ML-r²SCAN gives Cu₃BeS₄ (I4̄2m) an interband contribution to ε_2 at 1.5 eV of 2.0.
ML-r²SCAN predicts that La₈Ac₃TlPo₁₂ (P3̄m1) has an interband contribution to ε_2 at 1.5 eV of 3.9.
ML-r²SCAN predicts that AgNiPt (Cmcm) has an interband contribution to ε_2 at 1.5 eV of 29.
ML-r²SCAN predicts that Mg₆Sc₉Si₉C₂ (C2/m) has an interband contribution to ε_2 at 1.5 eV of 18.